compound, symmetry, method, result
IrTe2Cl, P63/mmc, ML-r²SCAN, estimated band-gap energy (incl. SOC) 0.88 eV
monoclinic Al2 Au1 Cu2, #12, ML-r²SCAN, maximum Drude plasma frequency 7.17 eV
monoclinic C3 Cr1 Mo1 Y2, #8, ML-r²SCAN, logarithmic volume derivative of the magnetic moment 4.57
tetragonal Ge5 Ir1 Ru7 W1, #123, ML-r²SCAN, current spin polarisation P 7 %
rhombohedral F6 Hg2 In1 Na1, #146, ML-r2SCAN+rVV10, hole mass parallel to the c-axis 4.2 mₑ
Sr2TeS, Pnma, ML-r2SCAN+rVV10 shifted to the HSE06 gap, long-wavelength refractive-index anisotropy 0.0259
film of Ar (110) [Fm3̄m] on MgO (100) [Fm3̄m], -, ML-r2SCAN+rVV10, minimum interfacial distance 3.26 Å
Yb2Pd3In9, C2/c, ML-r²SCAN, lowest plasmon frequency 12.1 eV
hexagonal Al5 Cu4 Zn1, #186, ML-r²SCAN, reflectance at 450 nm 71.8 %
Ba3Co2(CTe)2Te, I4/mmm, ML-r²SCAN, stiffness coefficient c44 19.5 GPa
tetragonal Al1 Ga2 Sb3, #119, ML-r2SCAN+rVV10 shifted to the HSE06 gap, direct-transition absorption coefficient α(589 nm) 8.0 per μm
Tl(0001) on ReB2(10−10) (rhenium diboride structure), -, ML-r2SCAN+rVV10, film–substrate separation 2.35 Å